Rough figures, taken from calculations and perturbed at random

InGaAs2 (space group P-4m2), Zr migration by the interstitial mechanism, ordered zinc-blende, charge +2 / approximate r2SCAN meta-GGA / E_m in the (0 0 1) plane 1.48 eV